# A fitted model's guesses (not calculations)

an Ir3Si(10-10) slab in #194 was studied in ML-RPBE, where its adsorption energy of O by RPBE equals 0.50 eV.
The (110) surface of Sc5AlPb2 in I4/mcm was studied in an ML model of the study of adsorption in HSE06+D4 (starting from r²SCAN's structures), where its adsorption energy of H by HSE06+D4 equals -1.33 eV.
a Nb3Ni10Ir3(103) slab in #139 was studied in an ML model of the study of adsorption in HSE06+D4 (starting from r²SCAN's structures), where its adsorption energy of H by HSE06+D4 equals -1.08 eV.
Within ML-RPBE, a Sn20Ga3Cd6(100) slab in #225 is found to have an adsorption energy of H by RPBE of 0.30 eV.
Within ML-RPBE, a Nb4InTe4(210) slab in #55 is found to have an adsorption energy of H by RPBE of 0.37 eV.
Within an ML model of the study of adsorption in HSE06+D4 (starting from r²SCAN's structures), a Dy2BC(20-1) slab in #12 is found to have an adsorption energy of CO by HSE06+D4 of -2.27 eV.
Within an ML model of the study of adsorption in HSE06+D4 (starting from r²SCAN+rVV10's structures), a W5Ir2B14(021) slab in #63 is found to have an adsorption energy of H by HSE06+D4 of -1.13 eV.
a NbS(20-21) slab in #194 was studied in ML-RPBE, where its adsorption energy of N by RPBE equals -0.55 eV.
Within an ML model of the study of adsorption in HSE06 (starting from r²SCAN's structures), the (201) surface of Sc12TiIn3 in P4/mmm is found to have an adsorption energy of N by HSE06 of -3.57 eV.
a Ni8Ge2Si(010) slab in #71 was studied in an ML model of the study of adsorption in HSE06+D4 (starting from r²SCAN's structures), where its adsorption energy of OH by HSE06+D4 equals -0.42 eV.
a BaNb2O6(0001) slab in #162 was studied in an ML model of the study of adsorption in HSE06+D4 (starting from r²SCAN's structures), where its adsorption energy of H2O by HSE06+D4 equals -0.83 eV.
The (103) surface of Nb7Cr7C9 in I41/amd was studied in an ML model of the study of adsorption in HSE06+D4 (starting from r²SCAN's structures), where its adsorption energy of OH by HSE06+D4 equals -1.72 eV.
Within ML-r²SCAN, a NiGe(011) slab in #62 is found to have an adsorption energy of H by r2SCAN of -0.17 eV.
a La9ScSi3Ge4Rh(011) slab in #1 was studied in an ML model of the study of adsorption in HSE06+D4 (starting from r²SCAN's structures), where its adsorption energy of CH3 by HSE06+D4 equals -0.18 eV.
Within ML-RPBE, the (001) surface of Sc5O8Zr6C7 in I4/mmm is found to have an adsorption energy of N by RPBE of 0.86 eV.
an YV4S8(0001) slab in #187 was studied in an ML model of the study of adsorption in HSE06+D4 (starting from r²SCAN's structures), where its adsorption energy of N by HSE06+D4 equals 0.79 eV.